Machine-learning estimates, not calculations

Crystal & Space group & System & Functional & Result \\
\hline
monoclinic HfO2 & - & complex of substitutional P on the O site and the Ta-on-Hf substitution at nearest-neighbour separation & estimated HSE06 & association energy for P_O(+3) + Ta_Hf(+1) → P_O–Ta_Hf(+4) -0.37 eV \\
3C-SiC & F-43m & single Al atom replacing C with an interstitial Fe atom as its nearest neighbour & surrogate HSE06 & charge-neutral pair binding energy 1.78 eV \\
diamond cubic Si & Fd-3m & Cu_i defect next to the Mn interstitial & surrogate HSE06 & pair binding energy (Cu_i(+1) + Mn_i(0) → Cu_i–Mn_i(+1)) 0.54 eV \\